# Predictions of a model fitted to DFT for real and hypothetical materials (not calculations)

a solid solution of thallium in copper at a temperature of 400 K was studied in ML-r²SCAN, where its intergranular segregation free energy equals -0.8 eV. a solid solution of technetium in platinum at a temperature of 800 K was studied in ML-r²SCAN, where its intergranular segregation free energy equals 0.0 eV. a solid solution of osmium in molybdenum at a temperature of 550 K was studied in ML-r²SCAN, where its intergranular segregation free energy equals -0.9 eV. a solid solution of calcium in ruthenium at a temperature of 900 K was studied in ML-r²SCAN, where its intergranular segregation free energy equals -1.1 eV. Within ML-r²SCAN, As in Al at 700 K is found to have an intergranular segregation free energy of -0.5 eV. Within ML-r²SCAN, a solid solution of sodium in iridium at a temperature of 500 K is found to have an intergranular segregation free energy of -1.0 eV. a solid solution of technetium in gold at a temperature of 700 K was studied in ML-r²SCAN, where its intergranular segregation free energy equals -0.1 eV. a solid solution of cobalt in molybdenum at a temperature of 450 K was studied in ML-r²SCAN, where its intergranular segregation free energy equals -1.1 eV.